## P42/nmc Zn3P2(100) on I4/m Ba2CaWO6(001)
ML-r²SCAN+rVV10 with HSE06 band edges results
VBO (Zn3P2 − Ba2CaWO6): 3.12 eV

## Fddd Sc2S3(001) covered by Pa-3 RuSe2(100)
ML-r²SCAN+rVV10 with HSE06 band edges results
VBO (RuSe2 − Sc2S3): 0.22 eV

## Cmc21 Cs2Se3(110) covered by P21/c Bi2O3(010)
ML-r²SCAN+rVV10 with HSE06 band edges results
VBO (Bi2O3 − Cs2Se3): -1.07 eV

## I4/mmm Bi2O2Se(103) covered by Fdd2 Sr3As4(110)
ML-r²SCAN+rVV10 with HSE06 band edges results
VBO (Sr3As4 − Bi2O2Se): 0.87 eV

## P-3m1 La2O2Se(01-11) on Fd-3m Si(110)
ML-r²SCAN+rVV10 with HSE06 band edges results
VBO (La2O2Se − Si): -1.58 eV

## P-31m CdAs2O6(10-12) covered by Pnma Sr2Si(001)
ML-r²SCAN+rVV10 with HSE06 band edges results
VBO (Sr2Si − CdAs2O6): 3.95 eV

## P-3m1 SrMg2As2(0001) covered by P42/mnm ZnF2(100)
ML-r²SCAN+rVV10 with HSE06 band edges results
VBO (ZnF2 − SrMg2As2): -4.81 eV

## Pm-3m SrMnO3(100) covered by Pm-3m RbMnF3(100)
ML-r²SCAN+rVV10 with HSE06 band edges results
VBO (RbMnF3 − SrMnO3): -0.34 eV